Machine-learning estimates, not calculations

ruthenium(10-11) [P6$_3$/mmc]/barium oxide (100) [Fm-3m] interface / ML-r2SCAN+rVV10 (remark: this method failed a lab check: work of separation) / work of separation: 1.15 J/m²
dysprosium dihydride (110) [Fm-3m]/germanium dioxide (110) [P4$_2$/mnm] interface / ML-r2SCAN+rVV10 (remark: this method failed a lab check: work of separation) / work of separation: 2 J/m²
TiW(111) [Fd-3m] [bcc (111)]/V$_6$C$_5$(0001) [P3$_1$12] interface / ML-r2SCAN+rVV10 / work of separation: 5.11 J/m²
P-3m1 ZrTe2(0001) on Fm-3m Au(110) / ML-r2SCAN+rVV10 / work of separation: 0.93 J/m²
tungsten carbide (11-20) [P-6m2]/Ag$_3$Sn(001) [Pmmn] interface / ML-r2SCAN+rVV10 / work of separation: 2.45 J/m²
iridium(001)/calcium titanate (100) stack / ML-r2SCAN+rVV10 (remark: this method failed a lab check: a work of adhesion's change between two substrates) / work of separation: 1.7 J/m²
bismuth oxide (10-1) [P2$_1$/c]/barium molybdate (112) [I4$_1$/a] interface / ML-r2SCAN+rVV10 / work of separation: 0.44 J/m²
strontium(001)/tantalum disilicide (11−21) stack / ML-r2SCAN+rVV10 (remark: this method has passed no lab check, and failed one on pairs that react) / work of separation: 1.6 J/m²
Sr$_2$Ru$_3$O$_{10}$(10-1) [C2/m]/zirconium trialuminide (001) [I4/mmm] interface / ML-r2SCAN+rVV10 / work of separation: 4.67 J/m²
platinum(111) [Fm-3m]/silver(100) [Fm-3m] interface / ML-r2SCAN+rVV10 / work of separation: 3.08 J/m²
tantalum carbide (100) [Fm-3m]/chromium dioxide (100) [P4$_2$/mnm] interface / ML-r2SCAN+rVV10 / work of separation: 2.35 J/m²
rubidium auride oxide (110) [Pm-3m]/zinc tin phosphide (110) [I-42d] interface / ML-r2SCAN+rVV10 / work of separation: 0.87 J/m²
Bi$_3$Se$_4$(0001) [R-3m]/silver zinc tin sulfide (001) [I-42m] interface / ML-r2SCAN+rVV10 (remark: this method failed a lab check: work of separation) / work of separation: 0.35 J/m²
copper dialuminide (211) [I4/mcm]/tantalum phosphide (103) [I4$_1$md] interface / ML-r2SCAN+rVV10 / work of separation: 2.19 J/m²
P-3m1 HfTe2(0001) on Fm-3m KI(100) / ML-r2SCAN+rVV10 (remark: this method failed a lab check: work of separation) / work of separation: 0.22 J/m²
TaNi$_3$(100) [Pmmn]/SrSn(010) [Cmcm] interface / ML-r2SCAN+rVV10 / work of separation: 1.94 J/m²
nickel monosilicide (001) [Pnma]/magnesium(0001) [P6$_3$/mmc] interface / ML-r2SCAN+rVV10 / work of separation: 2.08 J/m²
tantalum nitride (100) [Fm-3m]/VNi$_3$(001) [I4/mmm] interface / ML-r2SCAN+rVV10 / work of separation: 3.38 J/m²
Fm-3m Au(111) on R-3 MnTiO3(01-12) / ML-r2SCAN+rVV10 (remark: this method failed a lab check: work of separation) / work of separation: 0.92 J/m²
VIr$_3$(110) [Pm-3m]/platinum diselenide (0001) [P-3m1] interface / ML-r2SCAN+rVV10 / work of separation: 1.98 J/m²
Ti$_3$AlN(110) [Pm-3m]/rubidium hydride (110) [Fm-3m] interface / ML-r2SCAN+rVV10 (remark: this method failed a lab check: work of separation) / work of separation: 1.41 J/m²
I-42m Zr3GeO8(001) on I4/mmm Sr4As2O(001) / ML-r2SCAN+rVV10 / work of separation: 1.11 J/m²
arsenic telluride (001) [C2/m]/Sr$_2$PdO$_3$(001) [Immm] interface / ML-r2SCAN+rVV10 / work of separation: 0.41 J/m²
Ba$_5$Ta$_4$O$_{15}$(0001) [P-3m1]/lithium niobite (0001) [P6$_3$/mmc] interface / ML-r2SCAN+rVV10 / work of separation: 1.82 J/m²
germanium dioxide (100) [P4$_2$/mnm]/magnesium antimonide (10-11) [P-3m1] interface / ML-r2SCAN+rVV10 / work of separation: 0.88 J/m²
trititanium aluminide (10-10) [P6$_3$/mmc]/iron platinum (001) [P4/mmm] interface / ML-r2SCAN+rVV10 / work of separation: 5.24 J/m²
Pm-3m Ba3SnO(110) on Pna21 CdP2(100) / ML-r2SCAN+rVV10 (remark: this method failed a lab check: work of separation) / work of separation: 1.03 J/m²
titanium(0001)/Pb-ended lead titanate (100) stack / ML-r2SCAN+rVV10 (remark: this method failed a lab check: a work of adhesion's change between two substrates) / work of separation: 1.97 J/m²
Fm-3m Ni(100) on Fm-3m Th(111) / ML-r2SCAN+rVV10 / work of separation: 4.19 J/m²
P21/c As2Se3(010) on I4/mmm Dy2O2Te(101) / ML-r2SCAN+rVV10 / work of separation: 0.49 J/m²
AlGaN$_2$(100) [Pmc2$_1$] [wurtzite (11-20)]/lanthanum aluminate (11-20) [R-3c] interface / ML-r2SCAN+rVV10 / work of separation: 2.2 J/m²
zirconium dodecaboride (110) [Fm-3m]/hafnium oxide (010) [Pbca] interface / ML-r2SCAN+rVV10 (remark: this method failed a lab check: work of separation) / work of separation: 2.74 J/m²